At the ML-r2SCAN+rVV10 level, C4H8CdCl2B8 (P21/c) shows an incompressibility of 14.5 GPa.